At the ML-r²SCAN+rVV10 level, non-crystalline AsTe (atomic ratio As:Te = 9:91) (remark: a learned potential made the glass) shows a modulus of elasticity of 18.9 GPa.
At the ML-r²SCAN+rVV10 level, non-crystalline Ge–Hf–Si–W–O–N (11.3 at.% Ge, 10 at.% Hf, 9.6 at.% Si, 3.4 at.% W, 52.5 at.% O and 13.1 at.% N) (remark: a learned potential made the glass) shows a modulus of elasticity of 92 GPa.
According to ML-r²SCAN+rVV10, amorphous Si67Sr25Ge8 oxide (remark: a learned potential made the glass) has a modulus of elasticity of 62 GPa.
At the ML-r²SCAN+rVV10 level, non-crystalline Zr–Sc–Al–O (20.8 at.% Zr, 8.2 at.% Sc, 6.8 at.% Al and 64.2 at.% O) (remark: a learned potential made the glass) shows a modulus of elasticity of 142 GPa.
At the ML-r²SCAN+rVV10 level, non-crystalline La–Al–Hf–Sc–O (14.6 at.% La, 8.8 at.% Al, 8.4 at.% Hf, 6.5 at.% Sc and 61.7 at.% O) (remark: a learned potential made the glass) shows a modulus of elasticity of 108 GPa.
At the ML-r²SCAN+rVV10 level, non-crystalline Te–Ta–P–O (22.6 at.% Te, 7.9 at.% Ta, 1.3 at.% P and 68.2 at.% O) (remark: a learned potential made the glass) shows a modulus of elasticity of 56 GPa.
At the ML-r²SCAN+rVV10 level, amorphous Al64Ta36 oxide (remark: a learned potential made the glass) shows a modulus of elasticity of 126 GPa.
At the ML-r2SCAN level, non-crystalline FeScBC (atomic ratio Fe:Sc:B:C = 51:9:32:8) (remark: a learned potential made the glass; the modulus is about 15% above a fully relaxed glass's) shows a modulus of elasticity of 192 GPa.
According to ML-r2SCAN, a-FeSiB (atomic ratio Fe:Si:B = 63:14:23) (remark: a learned potential made the glass; the modulus is about 15% above a fully relaxed glass's) has a modulus of elasticity of 191 GPa.
According to ML-r²SCAN+rVV10, non-crystalline In–Ge–Hf–O (24.3 at.% In, 10.8 at.% Ge, 2.2 at.% Hf and 62.6 at.% O) (remark: a learned potential made the glass) has a modulus of elasticity of 101 GPa.
At the ML-r²SCAN+rVV10 level, non-crystalline Ta–La–O (25.8 at.% Ta, 3.9 at.% La and 70.3 at.% O) (remark: a learned potential made the glass) shows a modulus of elasticity of 87 GPa.
According to ML-r²SCAN+rVV10, non-crystalline InGaSe (atomic ratio In:Ga:Se = 69:10:21) (remark: a learned potential made the glass) has a modulus of elasticity of 39.9 GPa.
According to ML-r²SCAN+rVV10, a-BaGaSb (atomic ratio Ba:Ga:Sb = 66:19:15) (remark: a learned potential made the glass) has a modulus of elasticity of 21.0 GPa.
According to ML-r²SCAN+rVV10, non-crystalline AsSeS (atomic ratio As:Se:S = 5:16:79) (remark: a learned potential made the glass) has a modulus of elasticity of 10.6 GPa.
At the ML-r²SCAN+rVV10 level, amorphous In66Sn29Al5 oxide (remark: a learned potential made the glass) shows a modulus of elasticity of 114 GPa.
According to ML-r²SCAN+rVV10, non-crystalline Si:H (82 at.% Si and 18 at.% H, ρ = 2.253 g/cm³) (remark: a learned potential made the glass) has a modulus of elasticity of 100 GPa.
According to ML-r²SCAN+rVV10, a-ZrAgSiAs (atomic ratio Zr:Ag:Si:As = 44:29:19:8) (remark: a learned potential made the glass) has a modulus of elasticity of 96 GPa.
According to ML-r²SCAN+rVV10, amorphous Ge36Sb13Sn7Te44 (remark: a learned potential made the glass) has a modulus of elasticity of 30.2 GPa.
According to ML-r²SCAN+rVV10, amorphous Ge57As25Te18 (remark: a learned potential made the glass) has a modulus of elasticity of 47.3 GPa.
According to ML-r²SCAN+rVV10, non-crystalline Hf–Al–O–N (30.7 at.% Hf, 8.2 at.% Al, 36.1 at.% O and 25.1 at.% N) (remark: a learned potential made the glass) has a modulus of elasticity of 167 GPa.
At the ML-r²SCAN+rVV10 level, non-crystalline Mg–Si–Zr–In–O (15.3 at.% Mg, 9.8 at.% Si, 9.4 at.% Zr, 4.7 at.% In and 60.8 at.% O) (remark: a learned potential made the glass) shows a modulus of elasticity of 113 GPa.
According to ML-r²SCAN+rVV10, amorphous Ta54Ti29Zr17 oxide (remark: a learned potential made the glass) has a modulus of elasticity of 104 GPa.
At the ML-r²SCAN+rVV10 level, non-crystalline SiB0.375C4.875 (ρ = 2.917 g/cm³) (remark: a learned potential made the glass) shows a modulus of elasticity of 399 GPa.
According to ML-r²SCAN+rVV10, non-crystalline AgGaSe (atomic ratio Ag:Ga:Se = 31:6:63) (remark: a learned potential made the glass) has a modulus of elasticity of 31.6 GPa.